{"compound": "Ba2Sr2LaScCo2O10", "space_group": "P-1", "method": "ML-DFT (r2SCAN)", "conduction-band effective mass [m₀]": 19}
{"compound": "WAlO₂Cl₄", "space_group": "#12", "method": "ML-r²SCAN+U", "conduction-band effective mass [m₀]": 4}
{"compound": "CuMn₂Li₃Cs₃S₆", "space_group": "#2", "method": "ML-DFT (r2SCAN)", "conduction-band effective mass [m₀]": 5}
{"compound": "SnMnYCaO₆", "space_group": "#1", "method": "ML-r²SCAN+U", "conduction-band effective mass [m₀]": 2.2}
{"compound": "Si₁₇O₆N₁₄", "space_group": "#4", "method": "ML-DFT (r2SCAN)", "conduction-band effective mass [m₀]": 1.6}
{"compound": "ZnAl2Se2Te2", "space_group": "C2/c", "method": "ML-DFT (r2SCAN)", "conduction-band effective mass [m₀]": 0.3}
{"compound": "platinum(II) bromide", "space_group": "#166", "method": "ML-r²SCAN+rVV10", "conduction-band effective mass [m₀]": 1.1}
{"compound": "KAg2Br3", "space_group": "Pmmn", "method": "ML-r²SCAN+rVV10", "conduction-band effective mass [m₀]": 0.3}
{"compound": "C₁₄H₁₅IO", "space_group": "#4", "method": "ML-r²SCAN+rVV10", "conduction-band effective mass [m₀]": 6}
{"compound": "MgZn2Ga2WO9", "space_group": "P21", "method": "ML-DFT (r2SCAN)", "conduction-band effective mass [m₀]": 1.1}
{"compound": "TiSn7O16", "space_group": "Immm", "method": "ML-DFT (r2SCAN)", "conduction-band effective mass [m₀]": 0.3}
{"compound": "TlTaF6", "space_group": "R-3", "method": "ML-DFT (r2SCAN)", "conduction-band effective mass [m₀]": 6}
{"compound": "ZrHf₂Li₂BrN₇", "space_group": "#15", "method": "ML-DFT (r2SCAN)", "conduction-band effective mass [m₀]": 0.8}
{"compound": "NbOAt3", "space_group": "C2", "method": "ML-r²SCAN+rVV10", "conduction-band effective mass [m₀]": 2.0}
{"compound": "palladium selenate", "space_group": "#15", "method": "ML-DFT (r2SCAN)", "conduction-band effective mass [m₀]": 4}
{"compound": "SnZnCaS₄", "space_group": "#43", "method": "ML-r²SCAN, without spin-orbit coupling, over all directions", "conduction-band effective mass [m₀]": 0.6}
{"compound": "TlBa₃Sb₃", "space_group": "#62", "method": "ML-r²SCAN+rVV10", "conduction-band effective mass [m₀]": 0.4}
{"compound": "Sc4Al2B9N15", "space_group": "Imm2", "method": "ML-DFT (r2SCAN)", "conduction-band effective mass [m₀]": 0.8}
{"compound": "zinc tin nitride", "space_group": "#115", "method": "ML-r²SCAN+rVV10", "conduction-band effective mass [m₀]": 0.09}
{"compound": "Cs2TlSi2I7", "space_group": "Fdd2", "method": "ML-r²SCAN+rVV10", "conduction-band effective mass [m₀]": 0.7}
{"compound": "InBeAsO₄", "space_group": "#33", "method": "ML-DFT (r2SCAN)", "conduction-band effective mass [m₀]": 1.0}
{"compound": "Tl₂Li₂Na₂RbKI₈", "space_group": "#2", "method": "ML-r²SCAN+rVV10", "conduction-band effective mass [m₀]": 0.8}
{"compound": "La₁₂H₄₀C₃SN₁₆", "space_group": "#14", "method": "ML-r²SCAN+rVV10", "conduction-band effective mass [m₀]": 4}
{"compound": "TiGe₂O₆", "space_group": "#9", "method": "ML-DFT (r2SCAN)", "conduction-band effective mass [m₀]": 3}
{"compound": "CoAlLiNaO₄", "space_group": "#156", "method": "ML-r²SCAN+U", "conduction-band effective mass [m₀]": 2.0}
{"compound": "TaLi₂KSe₄", "space_group": "#121", "method": "ML-DFT (r2SCAN)", "conduction-band effective mass [m₀]": 1.2}
{"compound": "TiY₃O₆", "space_group": "#1", "method": "ML-r²SCAN+U", "conduction-band effective mass [m₀]": 8}
{"compound": "In2Sb6As3PO28", "space_group": "P-1", "method": "ML-r²SCAN+rVV10", "conduction-band effective mass [m₀]": 0.4}
{"compound": "Rb2ZrCd2Ag2Te9", "space_group": "Cmme", "method": "ML-r²SCAN+rVV10", "conduction-band effective mass [m₀]": 0.6}
{"compound": "RaSc2O4", "space_group": "Pnma", "method": "ML-DFT (r2SCAN)", "conduction-band effective mass [m₀]": 0.8}
{"compound": "TlYS₂O₈", "space_group": "#164", "method": "ML-DFT (r2SCAN)", "conduction-band effective mass [m₀]": 1.0}
{"compound": "CaHfS₃O₁₂", "space_group": "#161", "method": "ML-DFT (r2SCAN)", "conduction-band effective mass [m₀]": 5}